## a-In2O3-SnO2-Ga2O3-ZnO (molar ratio 27.9:30:15:27.1)
ML-r2SCAN results
remark: a learned potential made the glass
εs: 14.7

## a-Sr71H29 (density 2.001 g/cm³)
ML-r2SCAN results
remark: a learned potential made the glass
εs: 12.9

## a-As39Sb28Hf26Ge7
ML-r2SCAN results
remark: a learned potential made the glass
εs: 22.8

## amorphous Y55Ti28B17 oxide
ML-r2SCAN results
remark: a learned potential made the glass
εs: 18.4

## a-Zn0.85In0.15O1.075
ML-r2SCAN results
remark: a learned potential made the glass
εs: 12.9

## amorphous Sn53As19Zr15Si13 oxide
ML-r2SCAN results
remark: a learned potential made the glass
εs: 12.6

## a-Nb2O5-PbO-B2O3 (molar ratio 49.2:43.8:7)
ML-r2SCAN results
remark: a learned potential made the glass
εs: 22.1

## amorphous Ge21Sn11Se68
ML-r2SCAN results
remark: a learned potential made the glass
εs: 10.1

## a-ZrO2-La2O3-HfO2 (molar ratio 76.7:11.1:12.2)
ML-r2SCAN results
remark: a learned potential made the glass
εs: 23.9

## a-SnO2-HfO2-In2O3 (molar ratio 63.6:33.8:2.6)
ML-r2SCAN results
remark: a learned potential made the glass
εs: 15.8

## a-Al2O3-HfO2-SiO2 (molar ratio 43.9:37.4:18.7)
ML-r2SCAN results
remark: a learned potential made the glass
εs: 10.4

## a-ZnO-TiO2-BaO-Ta2O5 (molar ratio 43.2:36.8:14.7:5.3)
ML-r2SCAN results
remark: a learned potential made the glass
εs: 18.4

## a-Al2O3-Ta2O5 (molar ratio 68:32)
ML-r2SCAN results
remark: a learned potential made the glass
εs: 11.4

## a-TeO2-Bi2O3-HfO2-SiO2 (molar ratio 60.6:29:6.5:3.9)
ML-r2SCAN results
remark: a learned potential made the glass
εs: 24.1

## a-SiO2-TiO2-Al2O3-B2O3 (molar ratio 80.6:11.8:4.3:3.2)
ML-r2SCAN results
remark: a learned potential made the glass
εs: 4.54

## a-La2O3-HfO2-Y2O3 (molar ratio 55.9:30.5:13.6)
ML-r2SCAN results
remark: a learned potential made the glass
εs: 24.1

## a-Si0.68B0.26Y0.06O1.04N0.53
ML-r2SCAN results
remark: a learned potential made the glass
εs: 5.71

## a-Si0.59B0.41O1.13N0.44
ML-r2SCAN results
remark: a learned potential made the glass
εs: 4.43

## a-Al0.71Si0.29ON0.43
ML-r2SCAN results
remark: a learned potential made the glass
εs: 8.3

## a-Hf0.57La0.29Mg0.14O1.45N0.18
ML-r2SCAN results
remark: a learned potential made the glass
εs: 21.2

## a-Ta0.71Zr0.13Al0.09Si0.07O1.08N0.82
ML-r2SCAN results
remark: a learned potential made the glass
εs: 22.3

## a-N9Si91 (density 2.382 g/cm³)
ML-r2SCAN results
remark: a learned potential made the glass
εs: 16.9

## a-Al2O3-ZrO2-La2O3 (molar ratio 45.3:43.8:10.9)
ML-r2SCAN results
remark: a learned potential made the glass
εs: 15.3

## a-Nb2O5-SiO2-Ta2O5 (molar ratio 41.5:51.9:6.7)
ML-r2SCAN results
remark: a learned potential made the glass
εs: 12.6